Estimates, from a fitted model

# ML-estimated band gap [electron volts]
Ga1.85Cu0.87Se2.13, 1.62
GaBiSe2 (space group No. 140), 0.47
TeZn0.61Hg0.39, 0.89
K2Tb2Cd2Hg3Te9, 1.31
Ag6PS5I, 1.98
ZnIn2Se3.36Te0.64, 1.72
Bi4Cr0.3Se2.7O4, 0.83
BaLaKS3, 3.57
Ca3Cu2(IO2)2, 1.89
Fe0.79Ga1.21O3, 2.43
BaCd2V2O8, 3.07
rubidium tribromide (RbBr3), 2.44
Gd4Hf(SeO)4, 1.35
Tl2Te0.96S0.04Se3, 1.17
K0.5Rb0.5SnI3, 1.71
Sr2LaOsO6, 1.38
GaBi(TeO3)3, 3.54
Sn0.5Mn0.5O, 2.03
Fe0.92Ge0.08As2, 0.28
Eu0.8Ca0.2CdGeSe4, 2.21
DyHO2, 5.43
SmGe2AuO7, 2.91
Sm2Be2SnO7, 4.85
Fe2SeBr2O11, 2.43
Rb2Ga3CuSe6, 1.72
Ba1.5Eu0.5SmInSe5, 2.04
Cd3As1.68P0.32, 0.12
Cs0.9Na0.1ReF6 (space group No. 148), 1.82
Tl0.99Ag0.01S1.95, 1.76
K3Cr2As3S12, 1.43
CsFeO2, 3.10
NiO4, 1.58